According to ML-DFT (r2SCAN), amorphous Si41Ge8Te51 (remark: a learned potential made the glass) has a static dielectric constant ε0 of 12.7.
At the ML-hybrid DFT (HSE06) level, Gd1 O6 Sr2 V1 (P2₁/c, No. 14) shows a predicted energy gap of 2.95 eV.
At the ML-r2SCAN+rVV10 level, Nb1 O5 Sb1 (P2₁2₁2₁, No. 19) shows a me* of 0.84 m0.
According to ML-DFT (r2SCAN), Mg1 N5 Ti2 V2 (C2/m, No. 12) has a bulk modulus of 249 GPa.
According to ML-r2SCAN+rVV10, a-TePbZrWOx (Te:Pb:Zr:W = 67:14:9:10) (remark: a learned potential made the glass) has an elastic modulus (E) of 43.5 GPa.
According to ML-r2SCAN+rVV10, the IrAs₃ (100) (Im3̄)/ScPdSb (110) (F4̄3m) interface, lattice match 2 (remark: this method failed a lab check) has an ideal work of separation (W_sep) of 1.90 J/m^2.
According to an ML model of the study of adsorption in HSE06+D4 (starting from r2SCAN's structures), the (100) surface of BiSbO4 (Pnna) has an E_ads of OH (HSE06+D4) of 1.72 eV.
According to ML-r2SCAN+rVV10, C₈H₅F₃OS (P2₁/c, No. 14) has a me* of 4.9 m0.